# Machine-learning estimates

* cubic rubidium manganese fluoride (100) deposited on cubic copper niobium sulfide (100), fit 2: ML-r2SCAN+rVV10 with HSE06 band edges valence band offset Ev(film) − Ev(substrate) -0.48 eV
* melt-quenched amorphous S-In-Se (37 at.% In and 21 at.% Se, balance S): ML-r2SCAN with HSE06's shift (remark: a learned potential made the glass; this method failed a lab check) estimated Tauc bandgap Eg 1.56 eV
* orthorhombic scandium aluminate (001) deposited on monoclinic ScAl3N4(010) [wurtzite (11-20)]: ML-r2SCAN+rVV10 with HSE06 band edges valence band offset Ev(film) − Ev(substrate) -1.37 eV
* trigonal NaScSe2 (P-3m1, No. 164), (10-12) slab: ML-r2SCAN E_vac − E_VBM 5.20 eV
* hexagonal CaLiP (P-62m, No. 189): ML-r2SCAN (remark: without LO-TO splitting) highest optical phonon frequency at Γ 408 cm-1
* chalcopyrite As2GeMg, Al_Mg center: ML-HSE06 (remark: further charges may be stable) (0/1+) charge transition level above the VBM 1.54 eV
* monoclinic MoN3Sr (P21/c, No. 14), (010) slab: ML-r2SCAN+rVV10 surface energy 0.97 J m-2
* tetragonal FeRu4 (I4/m, No. 87), (121) slab: ML-r2SCAN r2SCAN-calculated hydrogen adsorption energy ΔE_H -0.71 eV